Estimates for ideal, clean interfaces

At the ML-estimated r2SCAN+rVV10 level, MnAl(001) on top of CsICl<sub>2</sub>(11-20) (remark: this method failed a lab check: work of separation) shows a work of separation of 1.27 J m-2.